Estimated by a model fitted to DFT

According to ML-r²SCAN+rVV10, P63/mmc Ti2GaN(0001) on P6/mmm LaZn5(0001) has an interface separation energy of 3.87 J m⁻².
According to ML-r²SCAN+rVV10, P6422 TaSi2(10-11) on R-3m NaInSe2(10-11) (remark: this method failed a lab check: work of separation) has an interface separation energy of 0.99 J m⁻².
According to ML-r²SCAN+rVV10, P4/nmm TaMoN(001) on Pmna PdP2O6(010) (remark: this method failed a lab check: work of separation) has an interface separation energy of 1.58 J m⁻².
At the ML-r²SCAN+rVV10 level, tin(110) (I41/amd)/dirhodium phosphide (110) (Fm-3m) shows an interface separation energy of 2.41 J m⁻².
According to ML-r²SCAN+rVV10, Pm-3m NiAl(110) on Pmna PdP2O6(210) (remark: this method failed a lab check: work of separation) has an interface separation energy of 1.55 J m⁻².
According to ML-r²SCAN+rVV10, palladium(100) (Fm-3m)/InGa3N4(010) (Cm) [wurtzite (11-20)] (remark: this method failed a lab check: work of separation) has an interface separation energy of 2.57 J m⁻².
According to ML-r²SCAN+rVV10, dysprosium dihydride (111) (Fm-3m)/InGaO3(0001) (P63/mmc) (remark: this method failed a lab check: work of separation) has an interface separation energy of 2.14 J m⁻².
At the ML-r²SCAN+rVV10 level, vanadium diboride (10-12) (P6/mmm)/hafnium oxide (100) (P42/nmc) (remark: this method failed a lab check: work of separation) shows an interface separation energy of 2.1 J m⁻².
At the ML-r²SCAN+rVV10 level, yttrium dihydride (111) (Fm-3m)/Co2AlSi2(01-11) (P-3m1) shows an interface separation energy of 1.88 J m⁻².
According to ML-r²SCAN+rVV10, I-4 ZnGa2Te4(100) on C2/m Ga2O3(100) has an interface separation energy of 0.2 J m⁻².
According to ML-r²SCAN+rVV10, P63/mmc Ti(10-10) on P6/mmm ScB2(10-11) has an interface separation energy of 3.87 J m⁻².
According to ML-r²SCAN+rVV10, palladium silicide (0001) (P-62m)/strontium orthotitanate (110) (I4/mmm) (remark: this method failed a lab check: work of separation) has an interface separation energy of 1.21 J m⁻².
At the ML-r²SCAN+rVV10 level, beryllium telluride (110) (F-43m)/strontium stannate (001) (Pnma) shows an interface separation energy of 1.81 J m⁻².
At the ML-r²SCAN+rVV10 level, Pm-3m HoRh(111) on R-3m PdCoO2(0001) shows an interface separation energy of 4.57 J m⁻².
According to ML-r²SCAN+rVV10, CaCd2Sb2(01-11) (P-3m1)/boron nitride (0001) (P63/mmc) has an interface separation energy of 0.17 J m⁻².
According to ML-r²SCAN+rVV10, ErMg(111) (Pm-3m)/gadolinium orthogallate (110) (Pnma) (remark: this method failed a lab check: work of separation) has an interface separation energy of 2.5 J m⁻².